Q: What does ML-r2SCAN meta-GGA give for ZrGaRu$_2$ in P4/mmm?
A: The elastic stiffness C66 is 94.2 GPa.

Q: What does ML-r2SCAN meta-GGA give for La$_2$Mg$_6$Ag$_3$ in P$\bar{6}$2m?
A: The absorptive part of the interband relative permittivity at 0.5 eV is 109.

Q: What does ML-r2SCAN meta-GGA give for Ca$_6$CuAg$_5$ in Cmmm?
A: The volume magnetization μ$_{0M}$ is 0.027 T.

Task: estimate the ML-r2SCAN shifted to the HSE06 gap result for CaBe$_5$P$_4$ in P1.
Answer: RI (long-wavelength limit) 3.03

Task: estimate the ML-r2SCAN meta-GGA result for HgLi$_3$(NH$_2$)$_4$ in I$\bar{4}$.
Answer: longitudinal speed of sound 3.56 km/s

Q: What does ML-r2SCAN meta-GGA give for La$_3$Mn in P4/mmm?
A: The solar absorptance α$_s$ (opaque) is 34.2 %.

Q: What does ML-r2SCAN meta-GGA give for Al$_2$RhLa in P2$_1$/m?
A: The Young modulus is 93 GPa.

Task: estimate the ML-r2SCAN meta-GGA result for Cs$_3$K$_3$HgF$_8$ in R$\bar{3}$m.
Answer: hydrostatic bulk modulus 29 GPa